We used a machine-learned model to estimate what the named method would give for every value below; these are not calculations or measurements. Some random noise has been added.

The ML-estimated HSE06 number for the defect-pair binding energy (all species neutral, positive for attraction) of a complex of the Se-on-O substitution and a single vanadium atom replacing In at nearest-neighbour separation in bixbyite In2O3 is 0.6 eV.
Checked the ML-estimated HSE06 neutral-pair binding energy (positive when the pair is more stable than its separate neutral parts) for a complex of the P-on-O substitution and the Na_i defect at nearest-neighbour separation in rutile GeO2 and got about 2.01 eV.
The defect binding energy (pair and separate parts all uncharged, positive means bound) obtained with ML-estimated HSE06 for one Nb atom in an interstitial position with substitutional Ag on the Si site as its nearest neighbour in SiC (P63mc) is about 4.44 eV.
If you need the pairwise binding energy for the nearest-neighbour pair of an extra Fe atom between lattice sites and substitutional Br on the Te site in CdTe (F-43m) (remark: all defects neutral), ML-estimated HSE06 gives 0.19 eV.
Turning to a single Mn interstitial and Hf occupying one Sn site on neighbouring sites in litharge-type SnO (remark: all defects neutral), the ML-estimated HSE06 binding energy amounts to about 0.23 eV.
For the vanadium interstitial in the first coordination shell of one F atom in an interstitial position in ZnS, ML-estimated HSE06 gives the binding energy (separated minus paired, all defects neutral) as about 3.73 eV.
We consider the N-on-O substitution in the first coordination shell of a single Se atom replacing O in θ-Al2O3, for which the ML-estimated HSE06 neutral complex binding energy is about 0.1 eV.
When the nearest-neighbour configuration of interstitial Mo and the W interstitial in BAs is treated with ML-estimated HSE06, the binding energy (separated minus paired, all defects neutral) is 1.21 eV.
The entry for Ni occupying one Hf site directly beside an interstitial W atom in monoclinic HfO2 (remark: all defects neutral) records the ML-estimated HSE06 defect-defect binding energy as about 8.4 eV.
ML-estimated HSE06 puts the pair binding energy for zinc-blende GaAs containing the H interstitial and one Ti atom in place of a host Ga atom as nearest neighbours (remark: all defects neutral) at about 0.94 eV.
